Machine-learning estimates, not calculations

Task: estimate the ML-r2SCAN+rVV10 result for cubic Fe(110) on W(100) (Pm-3n).
Answer: work of separation 5.36 J/m²

Task: estimate the ML-r2SCAN+rVV10 result for Pca21 ZrO2(210) on Pmc21 ScAlN2(100) [wurtzite (11-20)].
Answer: work of separation 2.08 J/m²

Q: What does ML-r2SCAN+rVV10 give for cubic LuRh2(100) on cubic Pd(100)?
A: The work of separation is 4.17 J/m².

Q: What does ML-r2SCAN+rVV10 give for cubic Cu3TaSe4(100) on cubic NdN(100)?
A: The work of separation is 1.15 J/m².

Q: What does ML-r2SCAN+rVV10 give for tetragonal HfSiS(001) on cubic VH2(110)?
A: The work of separation is 1.14 J/m².

Q: What does ML-r2SCAN+rVV10 give for orthorhombic Sr2Ge(100) on cubic ZnAl2S4(100)?
A: The work of separation is 1.35 J/m².

Q: What does ML-r2SCAN+rVV10 give for hexagonal Nb2AlC(0001) on orthorhombic CdUO4(010) (remark: this method failed a lab check: work of separation)?
A: The work of separation is 3 J/m².

Task: estimate the ML-r2SCAN+rVV10 result for cubic ErMg(100) on hexagonal TiSe(10-10).
Answer: work of separation 2.02 J/m²

Q: What does ML-r2SCAN+rVV10 give for cubic Cu2O(110) on cubic TaRuSb(110)?
A: The work of separation is 2.53 J/m².

Q: What does ML-r2SCAN+rVV10 give for HfN(110) (rock salt structure) with a TiAl(101) overlayer (remark: this method has passed no lab check, and failed one on pairs that react)?
A: The work of separation is 3.35 J/m².

Q: What does ML-r2SCAN+rVV10 give for I4/mmm TiGa3(101) on P63/mmc Ho(0001)?
A: The work of separation is 3.15 J/m².

Q: What does ML-r2SCAN+rVV10 give for cubic VRh3(100) on tetragonal TaRu(101)?
A: The work of separation is 5.14 J/m².

Q: What does ML-r2SCAN+rVV10 give for cubic La(100) on W(110) (Pm-3n)?
A: The work of separation is 3.29 J/m².

Task: estimate the ML-r2SCAN+rVV10 result for Pmn21 AgCu2PS4(010) on P4/nmm BiOBr(001).
Answer: work of separation 0.26 J/m²

Q: What does ML-r2SCAN+rVV10 give for hexagonal Zn(0001) on trigonal MgBe2N2(0001) (remark: this method failed a lab check: work of separation)?
A: The work of separation is 0.63 J/m².

Q: What does ML-r2SCAN+rVV10 give for orthorhombic CrB4(100) on cubic CoSi(100)?
A: The work of separation is 4.02 J/m².